Surrogate-model predictions

R-3m Y2C(0001)/C2/c Ta6S(10-1) stack | ML-estimated r²SCAN+rVV10 | work of separation: 2.36 J/m²
CuAu(101) on Sc2O3(110) (bixbyite structure) | ML-estimated r²SCAN+rVV10 (remark: this method failed a lab check: a work of adhesion's change between two substrates) | work of separation: 0.97 J/m²
P6/mmm AlB2(0001)/Immm K2PtS2(001) stack | ML-estimated r²SCAN+rVV10 (remark: this method failed a lab check: work of separation) | work of separation: 0.49 J/m²
I4/mmm TiAl3(101) on F-43m CdSe(110) | ML-estimated r²SCAN+rVV10 (remark: this method failed a lab check: work of separation) | work of separation: 1.74 J/m²
I-4 BPO4(100) on Fm-3m LiI(100) | ML-estimated r²SCAN+rVV10 | work of separation: 0.28 J/m²
Fm-3m Ag(111)/P63mc Ru7B3(0001) stack | ML-estimated r²SCAN+rVV10 | work of separation: 3.1 J/m²
I4/mcm W5Si3(110) on I4/mcm Ta5Si3(110) | ML-estimated r²SCAN+rVV10 | work of separation: 5.82 J/m²
Pnnm CuSe2(001)/P-1 Te3SeO8(001) stack | ML-estimated r²SCAN+rVV10 (remark: this method failed a lab check: work of separation) | work of separation: 0.36 J/m²
Fm-3m YH2(110) on I4/mcm CoSn2(101) | ML-estimated r²SCAN+rVV10 | work of separation: 1.53 J/m²
Zn(0001)/rutile-type ZnF2(100) | ML-estimated r²SCAN+rVV10 (remark: this method has passed no lab check, and failed one on pairs that react) | work of separation: 0.32 J/m²
Pnma ZrGe(001)/P63/mmc Ta2AlC(0001) stack | ML-estimated r²SCAN+rVV10 | work of separation: 3.99 J/m²
CuPd(110)/TiO2-terminated cubic perovskite-type BaTiO3(001) | ML-estimated r²SCAN+rVV10 (remark: this method failed a lab check: a work of adhesion's change between two substrates) | work of separation: 1.42 J/m²
Fm-3m Mg2Si(111) on P21/m PbTi3O7(100) | ML-estimated r²SCAN+rVV10 | work of separation: 1.28 J/m²
P6422 TaSi2(0001)/R-3 ZnPtF6(01-12) stack | ML-estimated r²SCAN+rVV10 (remark: this method failed a lab check: work of separation) | work of separation: 2 J/m²
P21/c ZrO2(11-1)/P2/c InTaO4(010) stack | ML-estimated r²SCAN+rVV10 | work of separation: 1.04 J/m²
R-3m PdCoO2(01-15) on Pm-3m ZrRh3(111) | ML-estimated r²SCAN+rVV10 | work of separation: 3.08 J/m²
I4/mcm TiSb2(101) on Immm Sr2PdO3(001) | ML-estimated r²SCAN+rVV10 (remark: this method failed a lab check: work of separation) | work of separation: 0.83 J/m²
C2/c Nb2O5(100)/Pnma Ca2SiO4(010) stack | ML-estimated r²SCAN+rVV10 | work of separation: 1.58 J/m²
P63/mcm Mn5Ge3(10-10)/Im-3m Mo(110) stack | ML-estimated r²SCAN+rVV10 | work of separation: 3.73 J/m²
P63/mmc Ta2GaC(0001) on Fd-3m ZrW2(111) | ML-estimated r²SCAN+rVV10 | work of separation: 6.59 J/m²
R-3m Pt3Te4(0001)/Fm-3m K2SnCl6(100) stack | ML-estimated r²SCAN+rVV10 (remark: this method failed a lab check: work of separation) | work of separation: 0.16 J/m²
P4/mmm TaRu(111)/I4/mmm Sr4P2O(101) stack | ML-estimated r²SCAN+rVV10 (remark: this method failed a lab check: work of separation) | work of separation: 1.92 J/m²
Fm-3m Pt(100)/I-43d Y2C3(100) stack | ML-estimated r²SCAN+rVV10 | work of separation: 3.93 J/m²
Ibam V6Si5(110)/Pm-3m LuPd(111) stack | ML-estimated r²SCAN+rVV10 | work of separation: 3.15 J/m²